Surrogate-model predictions

crystal & functional & separation work [J m⁻²] \\
\hline
Fe$_4$N(100) (Pm$\bar{3}$m) grown on LaBi(100) (Fm$\bar{3}$m) & ML-estimated r²SCAN+rVV10 & 1.99 \\
YSi(010) (Cmcm) grown on WSi$_2$(101) (I4/mmm) & ML-estimated r²SCAN+rVV10 & 2.79 \\